Machine-learning estimates, not calculations

| Crystal | Method | Remark | Ideal work of separation (W_sep) [J m⁻²] |
|---|---|---|---|
| Pa3̄ PdSb₂ (100)/Fm3̄m HfC (100) | surrogate r2SCAN+rVV10 | - | 1.35 |
| Pm3̄m TiTc (100)/P3̄m1 Ag₂F (011̄1) | surrogate r2SCAN+rVV10 | - | 3.09 |
| Pmmn CuTe (001)/Fm3̄m NaBr (100) | surrogate r2SCAN+rVV10 | this method failed a lab check: work of separation | 0.18 |
| P6/mmm YSi₂ (112̄0)/C2/m BiSe₂ (101̄) | surrogate r2SCAN+rVV10 | this method failed a lab check: work of separation | 1.07 |